Estimates for ideal, clean interfaces

Calculations on an orthorhombic V6Si5(011)/orthorhombic Ba2ZnSb2(011) stack with ML-estimated r2SCAN+rVV10 (remark: this method failed a lab check: work of separation) yield an interfacial work of separation of 1.65 J m-2.
With ML-estimated r2SCAN+rVV10, we obtain for I4/mmm TiGa3(101) on Pnma SrV2O6(100) (remark: this method failed a lab check: work of separation) an interfacial work of separation of 1.04 J m-2.
Calculations on a tetragonal FePd(101)/hexagonal Cd(10-10) stack with ML-estimated r2SCAN+rVV10 yield an interfacial work of separation of 2.46 J m-2.
Calculations on Ir(001) on top of CuAl2-structured Ni2B(101) with ML-estimated r2SCAN+rVV10 (remark: this method has passed no lab check, and failed one on pairs that react) yield an interfacial work of separation of 4.94 J m-2.
Calculations on a hexagonal WB2(0001)/orthorhombic BaCO3(100) stack with ML-estimated r2SCAN+rVV10 (remark: this method failed a lab check: work of separation) yield an interfacial work of separation of 1.14 J m-2.
With ML-estimated r2SCAN+rVV10, we obtain for a hexagonal TaSi2(10-11)/cubic ScPt(111) stack an interfacial work of separation of 3.42 J m-2.
Calculations on Pmmn Cu3Al(100) on Cmm2 V2MoO8(010) with ML-estimated r2SCAN+rVV10 (remark: this method failed a lab check: work of separation) yield an interfacial work of separation of 1.79 J m-2.
Calculations on Pm-3m Ti3AlN(110) on P21/c Ca3WO6(10-1) with ML-estimated r2SCAN+rVV10 (remark: this method failed a lab check: work of separation) yield an interfacial work of separation of 2.83 J m-2.
With ML-estimated r2SCAN+rVV10, we obtain for an orthorhombic FeB(210)/monoclinic Ni3Sn4(001) stack an interfacial work of separation of 2.5 J m-2.
Calculations on Ir(111) on top of MnP-structured PtSi(210) with ML-estimated r2SCAN+rVV10 (remark: this method has passed no lab check, and failed one on pairs that react) yield an interfacial work of separation of 3.61 J m-2.
Calculations on a cubic Ti2C(111)/cubic ZnGa2O4(111) stack with ML-estimated r2SCAN+rVV10 (remark: this method failed a lab check: work of separation) yield an interfacial work of separation of 4 J m-2.
Calculations on an orthorhombic ScGe(001)/anti-ThCr2Si2-type La2BiO2(101) stack with ML-estimated r2SCAN+rVV10 yield an interfacial work of separation of 1.4 J m-2.